README: all listed values are machine-learned estimates of what the stated method would give and should not be cited as calculations or measurements. Some random noise has been added.

Next is a substitutional Sr atom adjacent to vanadium on the Ge sublattice in Ge, where ML-predicted HSE06 puts the association energy (energy released on pairing, with all species neutral) at about 2.6 eV.
In the case of an interface holding P at 11.8 atoms per nm² between NiAl(110) and N-ended ε-Fe2N-type Ta2N(-12-11) (remark: this method has passed no lab check, and failed one on pairs that react), the interfacial work of separation from ML-predicted r2SCAN+rVV10 is about 2.0 J/m².
Applied to a defect pair in silicon with the Cr-on-Si substitution next to one Hf atom in an interstitial position, ML-predicted HSE06 gives the pair dissociation energy (energy needed to split the neutral pair into isolated neutral defects) as 2.6 eV.
Note on Pd at an interstitial site attached to a vacancy whose nearest neighbours include three Ge in Si: sequential binding energy (energy with which the preformed neutral cluster holds one further neutral interstitial) with ML-predicted HSE06 is 3.51 eV.
As for an interface between Ag and Ge(110) containing interstitial Au (remark: an idealized interface), the bulk-to-interface segregation energy with ML-predicted r2SCAN comes out at about -1.67 eV.
When one Mn atom in an interstitial position added to the Sn4V complex in silicon is treated with ML-predicted HSE06, the attachment energy (one extra neutral interstitial joining a neutral cluster, positive if bound) is 1.6 eV.
We report the ML-predicted HSE06 defect-pair binding energy (all species neutral, positive for attraction) for the 1NN complex of the O_i defect with C at an interstitial site in SiGe as 0.5 eV.
ML-predicted HSE06 | the nearest-neighbour configuration of one Al atom in an interstitial position and the Ag-on-Ge substitution in SiGe | neutral-pair binding energy | 3.20 eV
Result for As substituting for Si directly beside the Cr-on-Si substitution in SiC (P63mc), ML-predicted HSE06 level, defect binding energy (pair and separate parts all uncharged, positive means bound): 2.93 eV.
The ML-predicted r2SCAN result for the interface segregation energy (referenced to the dopant inside the semiconductor, negative if the best interface site attracts it) of W at an interstitial site at the junction of PdGe and Si(111) (remark: an idealized interface) is -1.67 eV.
Within the ML-predicted r2SCAN approximation, the segregation energy (dopant energy at the best interface site minus that inside the semiconductor) for the Sb/Si(110) heterointerface hosting Ga on the Si sublattice (remark: an idealized interface) takes the value -0.61 eV.
At the ML-predicted HSE06 level, the neutral-pair binding energy (positive when the pair is more stable than its separate neutral parts) for the Ge-on-Mo substitution adjacent to substitutional Nb on the Mo site in monolayer MoS2 is 1.1 eV.
For one C atom in place of a host Ge atom and Li occupying one Ge site in adjacent positions in the germanium lattice, the ML-predicted HSE06 pair dissociation energy (energy needed to split the neutral pair into isolated neutral defects) is 0.9 eV.
Estimated best-site segregation energy (interface minus semiconductor interior) for Ti at an interstitial site at an interface site in the NiSi2/Si(110) stack (remark: an idealized interface) (ML-predicted r2SCAN): -2.1 eV.
Evaluating the interstitial-to-cluster binding energy for the complex formed when the Ta interstitial joins a vacancy with one Se on neighbouring lattice sites in Ge (remark: all defects neutral) with ML-predicted HSE06 gives about 2.8 eV.
ML-predicted r2SCAN best-site segregation energy for an extra F atom between lattice sites located at the Si(001)/TiNi2Ga (relaxed from COD 1522461) boundary (remark: an idealized interface): -1.6 eV.
